Surrogate-model predictions

monoclinic MoO2(010) on a D019 Ti3Al(0001) substrate was studied in estimated r2SCAN+rVV10, where its interfacial work of separation equals 4.25 J/m².
P4/mmm CuAu(110) on Pm-3m YMg(110) was studied in estimated r2SCAN+rVV10, where its interfacial work of separation equals 2.98 J/m².